Compound; Symmetry; Method; mh* along c [m₀]
SrZnNi(PO4)2; P-1; ML-r²SCAN+U; 10